Estimates from a network trained on simulations (not calculations).

When a ZrSi<sub>2</sub> contact to GaN(0001) is calculated with ML-r²SCAN with HSE06 band edges (remark: this method failed a lab check), the Schottky barrier height for electrons is 0.53 eV.